* K$_{2}$Cu$_{2}$UO$_{4}$ [#12]: ML-HSE06 predicted band-gap energy 2.40 eV
* LiCaAs [F-43m]: ML-r²SCAN static relative permittivity 11.5
* amorphous Hf58Y42 oxide: ML-r2SCAN+rVV10 (remark: a learned potential made the glass) mass density ρ$_{m}$ 7.74 g/cc
* CaYP7O20 [C2/c]: ML-r²SCAN formation energy per atom -2.60 eV atom⁻¹
* Ga$_{5}$C$_{3}$P [#186], migration of the Ga vacancy, ion charge: 3, path: the easiest: ML-r2SCAN on a learned potential's paths diffusion energy barrier 1.29 eV
* Mg$_{2}$CdO$_{3}$ [#9]: ML-r2SCAN+rVV10 formation energy per atom -2.32 eV atom⁻¹
* Mg3C4 [Fd-3m], Mg vacancy: ML-r2SCAN with HSE06 band edges (remark: further charges may be stable) (0/-) charge transition level above the VBM 0.23 eV
* amorphous Sn81B11Ge8 oxide: ML-r2SCAN+rVV10 (remark: a learned potential made the glass) mass density ρ$_{m}$ 6.08 g/cc
* interface of AlSb$_{0.375}$As$_{0.625}$ with MgTe$_{0.4375}$S$_{0.5625}$ on a (001) InAs substrate: ML-HSE06 with spin–orbit coupling (remark: this method failed a lab check) ΔE$_{c}$ (MgS$_{0.5625}$Te$_{0.4375}$ relative to AlAs$_{0.625}$Sb$_{0.375}$) 0.34 eV
* In$_{4}$TeMoO$_{12}$ [#60]: ML-r²SCAN electronic contribution to the dielectric constant 4.71
* SrLuCuSe$_{2}$S(130) [#63]: ML-r²SCAN surface energy γ 0.50 J m⁻²
* MgCuO2 [I-42d]: ML-r²SCAN (remark: without LO-TO splitting) highest Γ-point phonon frequency 588 cm-1